Q: What does ML-r2SCAN+rVV10 give for double-layer Mn<sub>2</sub>AgF<sub>12</sub> (remark: this method failed a lab check)?
A: The interlayer separation energy is 0.28 J m-2.

Q: What does ML-r2SCAN+rVV10 give for double-layer NbOsTe<sub>4</sub> (remark: this method failed a lab check)?
A: The interlayer separation energy is 0.37 J m-2.

Task: estimate the ML-r2SCAN+rVV10 result for bilayer MnTi (remark: this method failed a lab check).
Answer: interlayer separation energy 0.40 J m-2

Task: estimate the ML-r2SCAN+rVV10 result for double-layer SrBi<sub>2</sub>O<sub>4</sub> (remark: this method failed a lab check).
Answer: interlayer separation energy 0.35 J m-2

Q: What does ML-r2SCAN+rVV10 give for double-layer Pb<sub>5</sub>Se<sub>2</sub>I<sub>6</sub> (remark: this method failed a lab check)?
A: The interlayer separation energy is 0.22 J m-2.

Task: estimate the ML-r2SCAN+rVV10 result for double-layer CdC<sub>4</sub>H<sub>2</sub>O<sub>4</sub>(H<sub>2</sub>O)<sub>2</sub> (remark: this method failed a lab check).
Answer: interlayer separation energy 0.58 J m-2

Q: What does ML-r2SCAN+rVV10 give for bilayer Ta2MoS6 (remark: this method failed a lab check)?
A: The interlayer separation energy is 0.37 J m-2.

Q: What does ML-r2SCAN+rVV10 give for double-layer TaTe<sub>4</sub>Br (remark: this method failed a lab check)?
A: The interlayer separation energy is 0.30 J m-2.

Q: What does ML-r2SCAN+rVV10 give for double-layer TaTe<sub>4</sub>I (remark: this method failed a lab check)?
A: The interlayer separation energy is 0.29 J m-2.

Task: estimate the ML-r2SCAN+rVV10 result for bilayer AgGaP2Se6 (remark: this method failed a lab check).
Answer: interlayer separation energy 0.27 J m-2

Task: estimate the ML-r2SCAN+rVV10 result for bilayer Sb2AsS2 (remark: this method failed a lab check).
Answer: interlayer separation energy 0.39 J m-2

Task: estimate the ML-r2SCAN+rVV10 result for bilayer PdCrTe5 (remark: this method failed a lab check).
Answer: interlayer separation energy 0.49 J m-2

Q: What does ML-r2SCAN+rVV10 give for double-layer Sb<sub>2</sub>S<sub>3</sub> (remark: this method failed a lab check)?
A: The interlayer separation energy is 0.29 J m-2.

Task: estimate the ML-r2SCAN+rVV10 result for double-layer AlTe (remark: this method failed a lab check).
Answer: interlayer separation energy 0.21 J m-2

Q: What does ML-r2SCAN+rVV10 give for double-layer ScSeBr (remark: this method failed a lab check)?
A: The interlayer separation energy is 0.22 J m-2.

Q: What does ML-r2SCAN+rVV10 give for double-layer Bi<sub>2</sub>AsTe<sub>2</sub> (remark: this method failed a lab check)?
A: The interlayer separation energy is 0.34 J m-2.